GaMnInC6 [P312] | ML-r2SCAN+U+rVV10 shifted to the HSE06 gap | direct absorption edge (α = 1 μm⁻¹) 1.68 eV
Ce1 N2 Te6 Zr3 [I4/mmm] | ML-r2SCAN | elastic stiffness constant C$_{44}$ 7.7 GPa
Li3 Sc2 Se6 U1 [C2/m] | ML-r2SCAN shifted to the HSE06 gap | direct absorption edge (α = 1 μm⁻¹) 0.91 eV
Al1 Ba1 H1 Sn1 [P-4] | ML-r2SCAN | predicted direct band gap deformation potential ∂E$_g$,dir/∂ln V -0.64 eV